Estimates, from a fitted model

For each compound: ML-estimated hardness [HV]; ML-estimated bulk modulus [gigapascals]; ML-estimated volume per atom [Å³]; ML-estimated melting point T_m [K]
TaZr₂C₃ is 2855, 260, 12.2, 3646
Pr₂Fe₃Si₅ is 857, 120, 16.0, 1697
disilicon carbide is 1932, 170, 12.5, 2069
LuTeO₄Cl (P1̄, No. 2) is 359, 61, 16.7, 1392
Ge₁₂O is 560, 64, 21, 849
SSi2 is 501, 39, 20, 1289
CrCoRh is 233, 210, 12.4, 1621
Ni₃Co₁₅Ge₄ is 397, 190, 11.4, 1336
YCl₄ is 90, 17, 29, 665
Ni0.7V0.3Sb0.57Ge1.35 is 521, 110, 16.6, 1045
CaSnGa2Se6 is 312, 35, 27, 1098
Ti₅Al₀.₇₃Si₂.₂₇ is 1292, 130, 15.7, 2165
CoBe₁₂ is 1204, 130, 8.2, 1700
Cr₂Si is 1221, 170, 12.0, 1868
Cu₂HgGeTeSe₃ is 212, 62, 24, 963
CeBiSe₂S is 161, 57, 27, 1445